ML-r²SCAN predicts that Ti2Be3Ga (P21/m) has a predicted band gap of 0.00 eV.